Values estimated by a neural network for possibly hypothetical materials.

compound, symmetry, method, volume [Å^3/atom]
CdGa₄Ni₃PbRh₂, P4/nmm, ML-r2SCAN, 15